Surrogate-model predictions

surrogate r2SCAN+rVV10 gives a film of C11b TaNi2 (001) on cubic HoTl (100) a separation work of 3.67 J/m².
surrogate r2SCAN+rVV10 gives a film of hexagonal Cr2AlC (0001) on hexagonal CdSe (0001)A (remark: this method failed a lab check: work of separation) a separation work of 2.37 J/m².